# Approximate values from a learned model for materials that may not exist (not first-principles results)

ML-r²SCAN+rVV10 gives glassy In0.37As0.16Se0.47 (remark: a learned potential made the glass) a Young's modulus of 34.9 GPa. ML-r²SCAN+rVV10 predicts that glassy B0.42O0.49H0.09 (2.823 g/cc) (remark: a learned potential made the glass) has a Young's modulus of 296 GPa. ML-r²SCAN+rVV10 predicts that glassy Ge0.4Te0.43Se0.17 (remark: a learned potential made the glass) has a Young's modulus of 23.6 GPa. ML-r²SCAN+rVV10 gives amorphous W53Tb47 oxide (remark: a learned potential made the glass) a Young's modulus of 58 GPa.